Task: estimate the ML-r2SCAN shifted to the HSE06 gap result for Ag2CdSiSe3S (#8).
Answer: index of refraction n for 589 nm light 2.78